Estimated by a model fitted to DFT

With surrogate r2SCAN+rVV10, we obtain for RbTmO2(0001) (R-3m) deposited on LiRhO2(0001) (R-3m) a separation work of 0.9 J m⁻².
With surrogate r2SCAN+rVV10, we obtain for Ge(100) (Fd-3m) deposited on ZnGa2O4(100) (Fd-3m) a separation work of 1.5 J m⁻².
With surrogate r2SCAN+rVV10, we obtain for Amm2 BaTiO3(010) on Fm-3m K2Te(111) a separation work of 0.3 J m⁻².
Calculations on KHoS2(0001) (R-3m) deposited on ZnAl2S4(111) (Fd-3m) with surrogate r2SCAN+rVV10 yield a separation work of 1 J m⁻².